Approximate values: calculated results with some random noise added.

Based on approximate r2SCAN meta-GGA, the shift of the band offsets (Si0.5Ge0.5 less Si) for tin substituted for germanium or silicon at the interface of Si0.5Ge0.5 grown on Si(110) (0.6×10¹⁴ per cm²) (remark: the alloy is an ordered stand-in) is estimated at -0.01 eV.
The approximate r2SCAN+rVV10 unrelaxed work of separation for ML ZrSe2 supported on Td-WTe2 is 0.2 J/m².
We report the approximate HSE06 + spin-orbit coupling electron barrier from the first layer into the second for the junction between AlP0.6875As0.3125 and GaP0.5625As0.4375 (substrate: GaAs0.4375P0.5625(110)) as 0.4 eV.
The energy relative to the main interface site (in place of Al, in the interior of Al0.25Ga0.75N) that approximate HSE06 hybrid DFT assigns to B in place of Al or Ga at the interface of Al0.25Ga0.75N on GaN(0001) (2.85×10¹⁴ per cm²) is -0.1 eV.
Here the segregation energy (from the interior of Si0.25Ge0.75) for Cl as an interstitial at the interface of Ge on Si0.25Ge0.75(001) (0.79×10¹⁴ per cm²) (remark: another sort of site lies lower; the alloy is an ordered stand-in) is given by approximate r2SCAN meta-GGA as 0.1 eV.
What does approximate HSE06 + spin-orbit coupling give for the electron barrier from the first layer into the second of the junction between In0.5625Ga0.4375As0.5P0.5 and Ga0.0625In0.9375P (substrate: InP(001))? -0.08 eV.
Here the migration barrier (within the (0 0 1) plane) for Fe interstitial migration in tetragonal ordered In0.5Ga0.5As (P-4m2, tetragonal, ordered zinc-blende, 1+ charge state, unpaired electrons: 3) (remark: The search reached its limit of time before it had tried every likely hop, so a lower path is likelier than usual) is given by approximate r2SCAN meta-GGA as 0.16 eV.
Approximate r2SCAN+rVV10 puts the work of separation for In(101) on Ta2C(01−11) at about 2.3 J/m².
Approximate r2SCAN meta-GGA migration barrier (within the (0 0 1) plane) for diffusion of Ga-site Sn via Ga vacancies in GaN (gallium nitride) (2- charge state): 2.26 eV.
For lead substituted for germanium or silicon at the interface of Si0.5Ge0.5 grown on Si(111) (1.95×10¹⁴ per cm²) (remark: the alloy is an ordered stand-in), we find the approximate HSE06 hybrid DFT segregation energy (from the interior of Si) to be -0.02 eV.
